Surrogate-model predictions

Fm-3m Cu(110) on R-3 BaSnF6(11-20) by ML-estimated r²SCAN+rVV10 (remark: this method failed a lab check: work of separation) -> interfacial work of separation 0.47 J m⁻²
Pm-3m SrTl (110)/P4mm BaTiO<sub>3</sub> (110) interface by ML-estimated r²SCAN+rVV10 (remark: this method failed a lab check: work of separation) -> interfacial work of separation 1.68 J m⁻²
Cmcm CaAg(010) on P6/mmm SrPd5(0001) by ML-estimated r²SCAN+rVV10 -> interfacial work of separation 3.08 J m⁻²
Fm-3m Pd(111) on C2/m Nb6C5(11-1) by ML-estimated r²SCAN+rVV10 -> interfacial work of separation 4.08 J m⁻²